# Learned estimates of DFT results for materials that may not exist

Q: What does ML-r²SCAN+rVV10 give for Te and S on each other's sites in tetragonal Y₃Te₂S in I4/mmm (charge: 0)?
A: The energy to exchange two nearby atoms is 0.1 eV.

Q: What does ML-r²SCAN give for In and Hf on each other's sites in orthorhombic Hf₅TiIn₆ in Immm (charge: 0)?
A: The energy to exchange two nearby atoms is 1.1 eV.

Q: What does ML-r²SCAN give for Br and O on each other's sites in orthorhombic Lu₃O₄Br in Cmcm (charge: 0)?
A: The energy to exchange two nearby atoms is 3.6 eV.

Q: What does ML-r²SCAN give for Nb and Ga on each other's sites in monoclinic NbGa₄ in Cc (charge: 0)?
A: The energy to exchange two nearby atoms is 2.6 eV.

Q: What does ML-r²SCAN give for Ca and Si on each other's sites in tetragonal Ta₅SiCa₂ in I4/mcm (charge: 0)?
A: The energy to exchange two nearby atoms is 2.8 eV.

Task: estimate the ML-r²SCAN result for Ta and Si on each other's sites in orthorhombic TaGaSi in Fdd2 (charge: 0).
Answer: energy to exchange two nearby atoms 3.3 eV

Task: estimate the ML-r²SCAN result for Sc and Mo on each other's sites in triclinic Sc₁₇OsMo₃O₃₆ in P1 (charge: 0).
Answer: energy to exchange two nearby atoms 0.8 eV

Q: What does ML-r²SCAN give for Ni and Si on each other's sites in tetragonal Ti₄Ni₄Si₇ in I4/mmm (charge: 0)?
A: The energy to exchange two nearby atoms is 1.2 eV.